Estimates, from a fitted model

Columns: ML-estimated specific resistance [μΩ cm]; ML-estimated Debye temperature [K]; ML-estimated enthalpy of formation [eV/atom]; ML-estimated tensile modulus [GPa]; ML-estimated volume per atom [Å³]
Y3InN, 37.5, 370, -1.1, 169, 22.0
CoGe2, 24.1, 400, -0.14, 176, 14.39
K2Sr3Cu9As7, 75, 240, -0.54, 69, 20.0
CaNi2P4, 139, 440, -0.67, 148, 15.79
Sr3Ir4Sb13, 202, 230, -0.53, 98, 25.6
RbAs2Os2, 133, 200, -0.22, 76, 22.2